Machine-learning estimates

At the ML-r2SCAN meta-GGA level, Cr1 O4 Sr1 (P2$_{1}$/c, monoclinic) shows a zero-point energy of 71.5 meV atom⁻¹.

According to ML-r2SCAN+U, Nb1 O12 Sb3 Zn2 (C2/c, monoclinic) has a zero-point energy of 70.3 meV atom⁻¹.

At the ML-r2SCAN meta-GGA level, Fe1 S1 Sb1 (Pca2$_{1}$, orthorhombic) shows a zero-point energy of 43.2 meV atom⁻¹.

At the ML-r2SCAN meta-GGA level, Li2 O7 Te1 U1 (Ama2, orthorhombic) shows a zero-point energy of 69.3 meV atom⁻¹.

According to ML-r2SCAN meta-GGA, Cr1 Mg1 Rb1 Se5 Sn1 (Imma, orthorhombic) has a zero-point energy of 26.9 meV atom⁻¹.

At the ML-r2SCAN meta-GGA level, Au3 Cu3 Fe1 Si1 (Amm2, orthorhombic) shows a zero-point energy of 27.2 meV atom⁻¹.

According to ML-r2SCAN meta-GGA, Lu2 O2 Se1 (P6$_{3}$/mmc, hexagonal) has a zero-point energy of 47.1 meV atom⁻¹.

At the ML-r2SCAN meta-GGA level, Ti4Mn2SnO15 (C2221) shows a zero-point energy of 71.7 meV atom⁻¹.

At the ML-r2SCAN+rVV10 level, Ag2 P1 Sb1 Sr2 (P-6m2, hexagonal) shows a zero-point energy of 21.9 meV atom⁻¹.

According to ML-r2SCAN meta-GGA, Ca3 Cs1 O6 Ru1 (R-3c, rhombohedral) has a zero-point energy of 55.7 meV atom⁻¹.

According to ML-r2SCAN+U, Ba1 Cr1 O5 P1 (C2/c, monoclinic) has a zero-point energy of 81 meV atom⁻¹.

At the ML-r2SCAN+U level, Co1 O13 Te6 (R-3, rhombohedral) shows a zero-point energy of 60.5 meV atom⁻¹.

At the ML-r2SCAN meta-GGA level, Sc3InS6 (C2/c) shows a zero-point energy of 39.5 meV atom⁻¹.

At the ML-r2SCAN+rVV10 level, Hg1 Nb2 O9 Se3 Zn2 (P-1, triclinic) shows a zero-point energy of 59.0 meV atom⁻¹.

According to ML-r2SCAN meta-GGA, La1 Nb1 O4 (C2/c, monoclinic) has a zero-point energy of 63.2 meV atom⁻¹.

At the ML-r2SCAN+U level, La2 O11 V3 Zn1 (Pnma, orthorhombic) shows a zero-point energy of 66.8 meV atom⁻¹.

At the ML-r2SCAN+U level, BiHg3(BO3)4 (C2) shows a zero-point energy of 87 meV atom⁻¹.

At the ML-r2SCAN meta-GGA level, H3 Lu2 O9 P3 (Pnma, orthorhombic) shows a zero-point energy of 117 meV atom⁻¹.

According to ML-r2SCAN+rVV10, Al1 Ga1 Mg1 Te4 (P4/nbm, tetragonal) has a zero-point energy of 27.8 meV atom⁻¹.

At the ML-r2SCAN meta-GGA level, I4 Sm4 Te3 (Amm2, orthorhombic) shows a zero-point energy of 16.8 meV atom⁻¹.

At the ML-r2SCAN+rVV10 level, PbIr4S8 (C2) shows a zero-point energy of 46.4 meV atom⁻¹.

According to ML-r2SCAN+rVV10, As1 Au1 F7 (P2$_{1}$/c, monoclinic) has a zero-point energy of 58.4 meV atom⁻¹.

At the ML-r2SCAN+rVV10 level, Cs3 H1 Te2 (P2$_{1}$/c, monoclinic) shows a zero-point energy of 27.4 meV atom⁻¹.

At the ML-r2SCAN+rVV10 level, Fr2 Se4 Si1 Sr1 (I222, orthorhombic) shows a zero-point energy of 24.4 meV atom⁻¹.

At the ML-r2SCAN meta-GGA level, Co6 Mg16 Si7 (Fm-3m, cubic) shows a zero-point energy of 43.4 meV atom⁻¹.

According to ML-r2SCAN meta-GGA, CaTi4(PS4)6 (R-3) has a zero-point energy of 50.2 meV atom⁻¹.

According to ML-r2SCAN meta-GGA, As6 Ba1 Pd4 (C2/c, monoclinic) has a zero-point energy of 29.6 meV atom⁻¹.

According to ML-r2SCAN meta-GGA, Cu1 S1 Ti3 (Cmcm, orthorhombic) has a zero-point energy of 41.2 meV atom⁻¹.

At the ML-r2SCAN+rVV10 level, K1 S4 Sb1 Si1 (P4$_{2}$/mnm, tetragonal) shows a zero-point energy of 40.7 meV atom⁻¹.

At the ML-r2SCAN meta-GGA level, AgCuY2O4 (P-6m2) shows a zero-point energy of 54.0 meV atom⁻¹.

At the ML-r2SCAN meta-GGA level, Bi1 Cr1 Ir7 P7 Y8 (Pnma, orthorhombic) shows a zero-point energy of 34.4 meV atom⁻¹.

According to ML-r2SCAN meta-GGA, O1 Rh1 S1 (C2/m, monoclinic) has a zero-point energy of 61.8 meV atom⁻¹.